Estimated by a model fitted to DFT

## CuMnAs (001) [P4/nmm]/PtSn (10-10) [P6_3/mmc] interface
ML-estimated r²SCAN+rVV10 results
work of separation: 2.23 J m⁻²

## Pm-3m BaMoO3(100) on Cmcm V2B3(010)
ML-estimated r²SCAN+rVV10 results
work of separation: 3.88 J m⁻²

## Tl2PtCl6 (111) [Fm-3m]/Hf2N2S (0001) [P-3m1] interface
ML-estimated r²SCAN+rVV10 results
work of separation: 0.58 J m⁻²

## WTe2 (001) [Pmn2_1]/MoGe2 (001) [Pnma] interface
ML-estimated r²SCAN+rVV10 results
work of separation: 1.32 J m⁻²

## K (110) coating on BaF2 (110)
ML-estimated r²SCAN+rVV10 results
remark: this method failed a lab check: a work of adhesion's change between two substrates
work of separation: 0.4 J m⁻²

## Co (111) [Fm-3m]/PbTi3O7 (100) [P2_1/m] interface
ML-estimated r²SCAN+rVV10 results
remark: this method failed a lab check: work of separation
work of separation: 0.83 J m⁻²

## Ba3SiO5 (110) [I4/mcm]/InF3 (01-12) [R-3c] interface
ML-estimated r²SCAN+rVV10 results
work of separation: 2.16 J m⁻²

## SrGa4 (101) [I4/mmm]/GaO2H (100) [Pnma] interface
ML-estimated r²SCAN+rVV10 results
remark: this method failed a lab check: work of separation
work of separation: 0.82 J m⁻²

## P-3m1 Sb2Te(0001) on Pna21 MgSiN2(010)
ML-estimated r²SCAN+rVV10 results
remark: this method failed a lab check: work of separation
work of separation: 0.43 J m⁻²

## LaB6 (111) [Pm-3m]/ScSb (100) [Fm-3m] interface
ML-estimated r²SCAN+rVV10 results
work of separation: 0.96 J m⁻²

## PdHg (101) [P4/mmm]/KErTe2 (10-14) [R-3m] interface
ML-estimated r²SCAN+rVV10 results
remark: this method failed a lab check: work of separation
work of separation: 0.91 J m⁻²

## P-43n Ag3PO4(100) on R-3 Ba2BiSbO6(01-12)
ML-estimated r²SCAN+rVV10 results
work of separation: 1.29 J m⁻²

## KHoS2 (10-11) [R-3m]/SnS (100) [Pnma] interface
ML-estimated r²SCAN+rVV10 results
work of separation: 0.32 J m⁻²

## P63/mmc V2AlC(0001) on P-31m CaSb2O6(11-20)
ML-estimated r²SCAN+rVV10 results
remark: this method failed a lab check: work of separation
work of separation: 4.81 J m⁻²

## MoO2 (010) [P2_1/c]/Ta2Ni (211) [I4/mcm] interface
ML-estimated r²SCAN+rVV10 results
work of separation: 3.56 J m⁻²

## C2/m NbSb2(20-1) on P42/mnm MoO2(100)
ML-estimated r²SCAN+rVV10 results
work of separation: 0.68 J m⁻²

## Re(0001) on Nb2O5(100) (B-type pentoxide structure)
ML-estimated r²SCAN+rVV10 results
remark: this method failed a lab check: a work of adhesion's change between two substrates
work of separation: 1.46 J m⁻²

## Fd-3m NdMg2(100) on Pm-3m ErMg(100)
ML-estimated r²SCAN+rVV10 results
work of separation: 2 J m⁻²

## FeCo (110) [Pm-3m]/PtGe (101) [Pnma] interface
ML-estimated r²SCAN+rVV10 results
work of separation: 3.44 J m⁻²

## YSe (100) [Fm-3m]/TbN (100) [Fm-3m] interface
ML-estimated r²SCAN+rVV10 results
remark: this method failed a lab check: work of separation
work of separation: 1.15 J m⁻²

## TaNi3 (100) [Pmmn]/SrCaSn (001) [Pnma] interface
ML-estimated r²SCAN+rVV10 results
remark: this method failed a lab check: work of separation
work of separation: 2.13 J m⁻²

## Fm-3m Xe(100) on I4/mmm KrF2(101)
ML-estimated r²SCAN+rVV10 results
work of separation: 0.15 J m⁻²

## Fd-3m LaNi2(110) on R-3m Ca2PI(10-14)
ML-estimated r²SCAN+rVV10 results
remark: this method failed a lab check: work of separation
work of separation: 1 J m⁻²

## LaRh2 (111) [Fd-3m]/ScGe (010) [Cmcm] interface
ML-estimated r²SCAN+rVV10 results
work of separation: 2.14 J m⁻²